Estimates, from a fitted model

# ML-estimated room-temperature thermal conductivity [W/mK]; ML-estimated energy of formation [eV atom⁻¹]; ML-estimated bulk modulus [GPa]; ML-estimated point of fusion [K]
Ba$_{0.3}$La$_{0.001}$F$_{2.7}$, 1.05 -1.3 13.5 291
BaBiFS3Sr, 0.78 -2.0 42.8 1401
PtNbTe$_{5}$, 17.7 -0.38 43.1 1268
Sr$_{5}$P$_{3}$S$_{12}$F, 0.96 -1.6 40.9 1320
NaMn$_{1.5}$Ge$_{0.5}$S$_{4}$, 1.72 -0.9 36.6 1060
Cl$_{2}$O$_{5}$, 2.20 -0.03 10.7 240
Cu$_{3}$As$_{0.49}$Sb$_{0.51}$S$_{4}$, 2.51 -0.26 76 943
Be3ZnSn4Sb6As2, 2.95 -0.09 59 917
SnCrTe$_{3}$, 1.20 -0.31 33.2 1003
Ba$_{3}$Cl$_{4}$Fe$_{2}$Na$_{2}$O$_{11}$, 1.88 -2.0 49.6 1081
BaGeAs$_{2}$O$_{7}$, 2.54 -2.0 64 1313
Al$_{2}$Cd$_{3}$As$_{4}$, 1.82 -0.34 61 1228
VLi$_{3}$Se$_{4}$, 2.07 -1.0 14.2 846
AlRbTe$_{2}$, 1.12 -1.0 16.4 1065
MnMg$_{2}$Se$_{3}$, 2.44 -1.3 53 1566
KY$_{0.86}$Lu$_{0.14}$F$_{4}$, 2.94 -4.0 57 1189